ML-r²SCAN with HSE06 band edges predicts that a Fe3Ge/Ge (100) Schottky contact (remark: this method failed a lab check) has an n-type Schottky barrier height of 0.56 eV. ML-r²SCAN+rVV10 predicts that the P6_3/mcm Zr5Si3 (10-10)/P2_1/m ZrSe3 (001) interface (remark: this method failed a lab check) has a separation work of 2.84 J/m^2.